## K2Pb2Te3 (space group Pnma), (001) surface
ML-r²SCAN+rVV10 results
VBM depth below vacuum: 4.16 eV

## Cs$_2$BaOsO$_6$(211) (space group Fm$\bar{3}$m, cubic)
ML-r2SCAN results
VBM depth below vacuum: 4.27 eV

## UTiSb2O10 (space group Fddd), (012) surface
ML-r2SCAN results
VBM depth below vacuum: 7.82 eV

## PbHg$_2$F$_6$(110) (space group Immm, orthorhombic)
ML-r2SCAN results
VBM depth below vacuum: 7.35 eV

## TiSn$_3$O$_8$(20$\bar{1}$) (space group P2/m, monoclinic)
ML-r2SCAN results
VBM depth below vacuum: 7.91 eV

## (C$_4$H$_4$O$_2$)(C$_2$I$_2$) (space group P$\bar{1}$, triclinic), (1$\bar{1}$0) slab
ML-r²SCAN+rVV10 results
VBM depth below vacuum: 5.68 eV

## Ag3NbSe4 (space group P-43m), (211) surface
ML-r²SCAN+rVV10 results
VBM depth below vacuum: 4.91 eV

## Ba$_4$ZrTi$_3$P$_2$N$_6$(110) (space group Immm, orthorhombic)
ML-r²SCAN+rVV10 results
VBM depth below vacuum: 3.12 eV